compound & method & predicted band gap of the first layer [eV] \\
\hline
interface of AlGaAs (12.5% Al) with Al$_{0.6875}$Ga$_{0.3125}$As$_{0.3125}$Sb$_{0.6875}$, pseudomorphic on InP(001) & ML-HSE06 + SOC & 0.8 \\
interface of AlAsSb (62.5% Sb) with GaAsSb (62.5% Sb), pseudomorphic on InP(001) & ML-HSE06 + SOC & 1.4 \\
interface of ZnSe with HgZnS (12.5% Hg), pseudomorphic on Ge(001) & ML-HSE06 + SOC & 2.3 \\
In0.625Ga0.375As/GaAs0.375Sb0.625 on In0.1875Al0.8125Sb(001) & ML-HSE06 + SOC & 0.14 \\
interface of GaAsP (37.5% P) with Al$_{0.125}$Ga$_{0.875}$As$_{0.625}$P$_{0.375}$, pseudomorphic on GaAs(110) & ML-HSE06 + SOC & 1.5 \\
GaAs0.5625Sb0.4375/In0.875Al0.125As0.1875P0.8125 on InP(001) & ML-HSE06 + SOC & 0.7 \\
In0.6875Al0.3125As/InAs0.875Sb0.125 on InP(110) & ML-HSE06 + SOC & 1.0 \\
interface of Al$_{0.5625}$Ga$_{0.4375}$As$_{0.875}$Sb$_{0.125}$ with InGaAs (56.25% In), pseudomorphic on InP(110) & ML-HSE06 + SOC & 1.3 \\
interface of InGaAs (18.75% In) with Al$_{0.5}$Ga$_{0.5}$As$_{0.8125}$P$_{0.1875}$, pseudomorphic on GaAs(001) & ML-HSE06 + SOC & 1.0 \\
interface of InAs with In$_{0.3125}$Al$_{0.6875}$As$_{0.5}$Sb$_{0.5}$, pseudomorphic on GaSb(001) & ML-HSE06 + SOC & 0.26 \\
interface of InGaN (12.5% In) with Mg$_{0.0625}$Cd$_{0.1875}$Zn$_{0.75}$O, pseudomorphic on GaN(10$\bar{1}$0) & ML-HSE06 + SOC & 2.7 \\
InAs/Al0.6875Ga0.3125Sb on InAs(110) & ML-HSE06 + SOC & 0.29 \\